Estimates, from a fitted model

# ML-estimated volume per atom [Å³ per atom]; ML-estimated hardness [GPa]
Ba0.25Sr0.75Pb3 = 32 0.93
ZnH₄C₆S₂N₆ = 13.2 1.91
GaS₄Cl₄ = 28 0.79
Na4Mo3C3Sb4N3O10 = 16.3 2.72
C₄H₁₀PONBr₂ = 11.9 1.12
Se₁₂Mo₇ = 20.0 3.72
TaCl₀.₈Br₀.₂Ni₂ (Fm-3m) = 15.3 3.48
In₂Li₂Se₆Sn = 26 1.89
NaCoBiO₃ = 13.9 3.36
Ba2YNi3O7 = 13.1 7.6
TbNiH₃SeO₇ = 10.7 3.39
CrAg₃BrO₄ = 16.3 1.58
GaSb₀.₇₅As₀.₂₅ = 27 4.80
K₅As₁.₈₈Si₀.₁₂Au (P6₃/mmc) = 34 1.01
CsYTe₄ = 37 1.53
K2CsH6N3 = 14.7 1.65
LaAsN₂ = 15.8 7.1
Nb₃Mg = 18.6 3.59
Nd₂MnTe₅I₂O₁₃ = 18.0 3.05
Ba₉Ga₈O₂₄ = 16.0 5.2
AgCd₂AlTe₄ = 31 1.36
Ba₂AlPd₂ = 27 3.03
CH3O7PrSe = 11.5 2.64
ZnInGaSe₄ = 25 2.48
Pr₉Cu₅As₅ = 24 3.78
Gd₃Sn₄Au₃ = 24 3.51
BaMg₂(SO₄)₃ = 12.4 3.33
Na₁₀Mn₃Si₄O₁₆ = 12.9 4.09
CaCd = 28 0.83
KIP₄O₆ = 18.2 3.17
CoSnGa2 (Fm-3m) = 16.7 4.88
Co₂Se₃ = 16.5 4.46